Estimated by a model fitted to DFT

[ML-predicted r²SCAN+rVV10] orthorhombic P(010) with a B2 NdCd(100) overlayer (remark: this method failed a lab check: work of separation): work of separation per unit area = 2.2 J m-2
[ML-predicted r²SCAN+rVV10] tetragonal CuAu(001) with a face-centered cubic Pb(111) overlayer: work of separation per unit area = 2.2 J m-2
[ML-predicted r²SCAN+rVV10] I4/mcm Zr2Ni(110) on Cmcm ScGe(111): work of separation per unit area = 2.6 J m-2
[ML-predicted r²SCAN+rVV10] rhombohedral Ca2AsI(0001) with a CuAu-type NbIr(100) overlayer (remark: this method failed a lab check: work of separation): work of separation per unit area = 0.7 J m-2
[ML-predicted r²SCAN+rVV10] interface between Ni(111) and Ti-terminated Mn5Si3-type Ti5Si3(10−11) (remark: this method has passed no lab check, and failed one on pairs that react): interface separation energy = 4.3 J m-2
[ML-predicted r²SCAN+rVV10] Pnma TiB(001) on P4/mmm SrNb4O6(001): work of separation per unit area = 3 J m-2
[ML-predicted r²SCAN+rVV10] face-centered cubic Al(111) with a cubic HoTl(111) overlayer: work of separation per unit area = 1.9 J m-2
[ML-predicted r²SCAN+rVV10] cubic CdTe(111)B with a hexagonal Tm(0001) overlayer (remark: this method failed a lab check: work of separation): work of separation per unit area = 2.1 J m-2